Within ML-r2SCAN + SOC, Y2Hf3N6 [C2/m] is found to have a valence spin splitting of 0.0 meV.

B9H19O5P [P-1] was studied in ML-r2SCAN + SOC, where its valence spin splitting equals 0.0 meV.

the potassium scandium vanadium oxide K3ScV2O8 [P2_1/m] was studied in ML-r2SCAN + SOC, where its valence spin splitting equals 0.0 meV.

LiCa3SbO6 [R-3c] was studied in ML-r2SCAN + SOC, where its valence spin splitting equals 0.0 meV.

Within ML-r2SCAN + SOC, the zinc scandium sulfide ZnSc4S7 [Pmn2_1] is found to have a valence spin splitting of 0.0 meV.

Within ML-r2SCAN + SOC, Rb2CdAsH [P2_1/m] is found to have a valence spin splitting of 0.0 meV.

Within ML-r2SCAN + SOC, Hg16H30N2S4 [C2] is found to have a valence spin splitting of 18.2 meV.

Within ML-r2SCAN + SOC, Sr21Li9SnAs14H13 [R-3m] is found to have a valence spin splitting of 0.0 meV.

Within ML-r2SCAN + SOC, KSbSeTe [P-1] is found to have a valence spin splitting of 0.0 meV.

Within ML-r2SCAN + SOC, CsNa4Br5 [C2/m] is found to have a valence spin splitting of 0.0 meV.

Se15H13ClN2O [P2_1] was studied in ML-r2SCAN + SOC, where its valence spin splitting equals 18.9 meV.

the silver magnesium chloride Ag2Mg3Cl8 [C2/m] was studied in ML-r2SCAN + SOC, where its valence spin splitting equals 0.0 meV.